Task: estimate the ML-HSE result for a missing yttrium atom (v_Y) in Y₄Mg₃S₉ (space group I4₁/amd) (remark: further charges may be stable).
Answer: acceptor ionization energy (0/-1) 1.01 eV

Task: estimate the ML-r²SCAN with HSE06 band edges result for substitutional nitrogen on the selenium site (N_Se) in CuBSe₂ (space group I4̄2d) (remark: further charges may be stable).
Answer: acceptor ionization energy (0/-1) 0.05 eV

Task: estimate the ML-HSE result for substitutional nitrogen on the oxygen site (N_O) in Cd₂OSe (space group I4̄2d) (remark: further charges may be stable).
Answer: acceptor ionization energy (0/-1) 0.74 eV

Q: What does ML-HSE give for Sb on Sn's site in SnB4O7 (space group Pmn21) (remark: further charges may be stable)?
A: The acceptor ionization energy (0/-1) is 4.03 eV.